About these data: all values are estimated by a machine-learned model of the named method and are neither calculated nor measured. Some random noise has been added.

The ML-HSE06 number for the trapping energy (energy released when the neutral cluster binds one more neutral interstitial) of an extra Ni atom between lattice sites added to the dopant-decorated vacancy Mg3V in Ge is 1.8 eV.
As for an empty O lattice site adjacent to Ru at an interstitial site in GeO2 (P42/mnm), the neutral-state binding energy with ML-HSE06 comes out at 3.59 eV.
Modelling N at a site normally held by Si in the interfacial region of TiAl/Si(110) (remark: an idealized interface) with ML-r2SCAN, one finds that the energy of segregation (dopant at the optimal interface site minus dopant in the semiconductor) is -2.8 eV.
We consider Cu(111) in contact with Ta2C(01-12) (anti-CdI2 structure) across an interface containing N at a coverage of 0.17 ML (remark: not checked against measurements), for which the ML-r2SCAN work of separation is 2.3 J/m2.
Going by ML-r2SCAN, the relaxed separation energy per unit area for NiAl(110) deposited over 6.3e14 N atoms per square centimetre on rutile-type MgF2(110) (remark: not checked against measurements) should be 1.1 J/m2.
[ML-HSE06] The pairing energy (isolated neutral defects minus neutral pair, positive if bound) for one B atom in an interstitial position in the first coordination shell of one Ta atom in an interstitial position in bixbyite Sc2O3 is about 0.3 eV.
For reference, the ML-HSE06 neutral-pair binding energy for the Fe-on-Zr substitution adjacent to Ta on the Zr sublattice in ZrO2 is about 4.27 eV.
